None of the values below was calculated or measured; each is a machine-learned estimate of what the named method would yield. Some random noise has been added.

The interfacial work of separation for rutile-type RuO2(101) covered first with C impurities at 6.2e14 cm⁻² and then with Au(111) (remark: this method has passed no lab check, and failed one on pairs that react), according to estimated r2SCAN+rVV10, is 0.5 J/m2.
For reference, the estimated r2SCAN relaxed interfacial work of separation for the Ru(0001)/PdCoO2(01-12) (delafossite structure) junction incorporating a sheet density of 4.4e14 Mg atoms per cm² (remark: not checked against measurements) is 1.3 J/m2.
Method: estimated r2SCAN; property: interface segregation energy (lowest-energy interface site minus semiconductor bulk site); structure: Te on a host lattice site at the boundary between Ge(001) and a film of PtGe2 (remark: an idealized interface); value: -2.5 eV.
The segregation energy (final minus initial energy as the dopant leaves the semiconductor interior for the best interface site) obtained with estimated r2SCAN for Ag at an interstitial site at the interface that Si(110) forms with Sb (remark: an idealized interface) is -2.52 eV.
Next is a single In atom replacing Si at an interface site in the amorphous Al2Hf2O7/Si(001) stack (remark: an idealized interface; a learned potential made the glass), where estimated r2SCAN puts the segregation energy per atom (most stable interface position minus a position inside the semiconductor) at about -0.1 eV.
If estimated r2SCAN is used for Rh (fcc) on Si(001) with an interstitial Mn atom at the interface (remark: an idealized interface), the resulting minimum segregation energy (interface minus semiconductor interior, at the most favourable site) is -1.72 eV.
Checked the estimated HSE06 complex binding energy (sum of the two neutral formation energies minus that of the neutral pair) for a complex of Nb on the Ge sublattice and a substitutional Pd atom at nearest-neighbour separation in Ge (Fd-3m) and got about 1.7 eV.
Note that the estimated HSE06 binding energy (separated minus paired, all defects neutral) for a complex of the Ta interstitial and Be occupying one Si site at nearest-neighbour separation in SiGe is 2.15 eV.
Here the interfacial segregation energy (energy at the preferred interface site, taking the semiconductor interior as zero) for a single N atom replacing Ge placed at the Zr5Si3 (Mn5Si3 type)-on-Ge(110) interface (remark: an idealized interface) is given by estimated r2SCAN as -2.8 eV.
The estimated r2SCAN+rVV10 value of the relaxed work of separation (cost per unit area of detaching the film, with the impurity on the more favourable face) for the Ag(111)-on-Ti2N(101) (anti-rutile structure) interface carrying a sheet density of 7.0e14 S atoms per cm² (remark: this method has passed no lab check, and failed one on pairs that react) is 0.8 J/m².
The estimated HSE06 prediction for the pair binding energy (energy of the isolated neutral defects minus that of the neutral pair) of the first-neighbour pair formed by substitutional Ti on the Ge site and the Pt_Ge substitutional defect in germanium is 1.29 eV.
For the nearest-neighbour configuration of an extra Zr atom on the monolayer and Ga at a site normally held by W in monolayer WSe2 (remark: all defects neutral), the estimated HSE06 binding energy is 3.0 eV.
